Machine-learning estimates, not calculations

We ran estimated HSE on I on Si's site next to N on C's site in 4H-SiC (space group P63mc) and found that its pairing energy (energy cost of separating the pair) for (I(Si)-N(C))′ formed from I(Si)′′ + N(C)• is 2.16 eV.
We ran ML-estimated HSE on vacancy-mediated tellurium diffusion on the sulfur sublattice in ZnS (space group No. 216) (zinc-blende, net charge 0) and found that its migration barrier is 2.86 eV.
We ran ML-predicted HSE on a gallium atom occupying a boron lattice site next to an iodine atom occupying a nitrogen lattice site (GaB–IN) in hexagonal BN (remark: shallow levels aren't counted) and found that its transition level ε(2+/1+) measured from the VBM is 2.31 eV.
When interstitial antimony diffusion in ZnTe (space group No. 216) (zinc-blende, doubly positive) is calculated with ML-estimated HSE, the migration barrier is 0.99 eV.
We ran estimated HSE on a gallium atom occupying an oxygen lattice site next to a lithium atom occupying a titanium lattice site (GaO–LiTi) in rutile (TiO2) (remark: shallow levels aren't counted) and found that its transition level ε(2-/3-) measured from the VBM is 2.68 eV.
We ran surrogate r²SCAN on interstitial rhenium diffusion in Ga2O3 (space group No. 12) (β-phase, doubly positive) and found that its migration barrier is 1 eV.
When a scandium atom occupying an aluminum lattice site next to a scandium atom occupying an aluminum lattice site (ScAl–ScAl) in sapphire (Al2O3) is calculated with surrogate HSE, the pairing energy (energy cost of separating the pair) for (Sc(Al)-Sc(Al))• formed from Sc(Al)× + Sc(Al)• is 0.27 eV.
When interstitial gallium diffusion in Y2O3 (space group No. 206) (bixbyite, singly negative) is calculated with ML-r²SCAN, the migration barrier is 1.03 eV.
When P on Ge's site next to Sc on Ge's site in zinc-blende SiGe (space group F-43m) (an ordered alloy) is calculated with estimated HSE, the pairing energy (energy cost of separating the pair) for (P(Ge)-Sc(Ge))× formed from P(Ge)• + Sc(Ge)′ is 0.46 eV.
We ran ML-estimated HSE on a beryllium atom occupying a silicon lattice site next to a beryllium atom occupying a silicon lattice site (BeSi–BeSi) in alpha-quartz SiO2 (remark: shallow levels aren't counted) and found that its transition level ε(0/1-) measured from the VBM is 2.41 eV.
When a germanium atom occupying a zinc lattice site next to a sodium atom occupying a zinc lattice site (GeZn–NaZn) in zincite (ZnO) is calculated with surrogate HSE, the pairing energy (energy cost of separating the pair) for (Ge(Zn)-Na(Zn))• formed from Ge(Zn)•• + Na(Zn)′ is 1.11 eV.
We ran estimated HSE on a silicon vacancy defect next to a hydrogen interstitial (Vac(Si)–H(i)) in sinoite (Si2N2O) (remark: shallow levels aren't counted) and found that its transition level ε(1+/0) measured from the VBM is 1.51 eV.
When interstitial iron diffusion in GaAs (space group No. 216) (zinc-blende, net charge 0) is calculated with surrogate r²SCAN, the migration barrier is 0.52 eV.
When a zinc atom occupying an aluminum lattice site next to a zirconium atom occupying an aluminum lattice site (ZnAl–ZrAl) in wurtzite AlN (space group No. 186) is calculated with ML-predicted HSE (remark: shallow levels aren't counted), the transition level ε(0/1-) measured from the VBM is 5.08 eV.
When an iron atom occupying a hafnium lattice site next to an indium atom occupying a hafnium lattice site (FeHf–InHf) in baddeleyite-type HfO2 is calculated with ML-HSE, the pairing energy (energy cost of separating the pair) for Fermi energy at the conduction band edge is -0.34 eV.
When a lithium atom occupying a molybdenum lattice site next to a zinc atom occupying a molybdenum lattice site (LiMo–ZnMo) in 2H-MoS2 is calculated with ML-estimated HSE, the pairing energy (energy cost of separating the pair) for (Li(Mo)-Zn(Mo))′′ formed from Li(Mo)′ + Zn(Mo)′ is 0.91 eV.
When interstitial beryllium diffusion in Cu2O (space group No. 224) (cuprite, doubly positive) is calculated with surrogate r²SCAN, the migration barrier is 0.53 eV.
When a beryllium atom occupying a tin lattice site next to a hydrogen interstitial (Be(Sn)–H(i)) in romarchite (SnO) is calculated with estimated HSE, the pairing energy (energy cost of separating the pair) for (Be(Sn)-H(i))× formed from Be(Sn)′ + H(i)• is 0.81 eV.
When a sulfur atom occupying an oxygen lattice site next to a silicon atom occupying an indium lattice site (SO–SiIn) in bixbyite In2O3 (space group No. 206) is calculated with ML-predicted HSE (remark: shallow levels aren't counted), the transition level ε(7+/5+) measured from the VBM is 0.43 eV.
We ran ML-HSE on Zn on Ge's site next to interstitial Be in rutile GeO2 (space group P42/mnm) and found that its pairing energy (energy cost of separating the pair) for (Zn(Ge)-Be(i))• formed from Zn(Ge)′ + Be(i)•• is 1.63 eV.
We ran ML-HSE on a beryllium atom occupying a magnesium lattice site next to a beryllium atom occupying a magnesium lattice site (BeMg–BeMg) in MgO (space group No. 225) (remark: shallow levels aren't counted) and found that its transition level ε(1+/0) measured from the VBM is 0.74 eV.
We ran estimated HSE on a tin atom occupying a tungsten lattice site next to a tantalum atom occupying a tungsten lattice site (SnW–TaW) in 2H-WSe2 and found that its pairing energy (energy cost of separating the pair) for (Sn(W)-Ta(W))′′ formed from Sn(W)′ + Ta(W)′ is -0.48 eV.
When interstitial antimony diffusion in C (space group No. 227) (diamond-cubic, triply positive) is calculated with surrogate r²SCAN, the migration barrier is 5.78 eV.
When interstitial platinum diffusion in YOF (space group No. 166) (rhombohedral, net charge 0) is calculated with estimated HSE, the migration barrier is 1.48 eV.
We ran surrogate r²SCAN on interstitial antimony diffusion in ZrO2 (space group No. 137) (tetragonal, net charge +5) and found that its migration barrier is 2.91 eV.
When a substitutional oxygen atom next to a substitutional zinc atom (OGe–ZnGe) in diamond-cubic Ge is calculated with estimated HSE (remark: shallow levels aren't counted), the transition level ε(0/1-) measured from the VBM is 0.71 eV.
When an yttrium atom occupying a zinc lattice site next to a gallium vacancy defect (YZn–VGa) in InGaZnO4 (space group No. 10) (alloy with ordered site occupancy) is calculated with ML-HSE, the pairing energy (energy cost of separating the pair) for (Y(Zn)-Vac(Ga))• formed from Y(Zn)• + Vac(Ga)× is 0.6 eV.
When Sb on Zr's site next to Si on Hf's site in HfZrO4 (space group Pc) (an ordered alloy) is calculated with ML-predicted HSE (remark: shallow levels aren't counted), the transition level ε(2+/1+) measured from the VBM is 0.78 eV.
When a sulfur atom occupying an oxygen lattice site next to a carbon interstitial (S(O)–C(i)) in rutile SnO2 is calculated with ML-estimated HSE, the pairing energy (energy cost of separating the pair) for (S(O)-C(i))× formed from S(O)× + C(i)× is 0.39 eV.
We ran surrogate HSE on Se on O's site next to interstitial H in hexagonal La2O3 (space group P-3m1) and found that its pairing energy (energy cost of separating the pair) for (Se(O)-H(i))• formed from Se(O)× + H(i)• is 0.44 eV.
We ran ML-predicted HSE on N on O's site next to Si on Al's site in rhombohedral LaAlO3 (space group R-3c) (remark: shallow levels aren't counted) and found that its transition level ε(4+/2+) measured from the VBM is 1.06 eV.
When F on N's site next to Na on Ga's site in wurtzite GaN (space group P63mc) is calculated with ML-HSE (remark: shallow levels aren't counted), the transition level ε(1+/0) measured down from the CBM is 2.9 eV.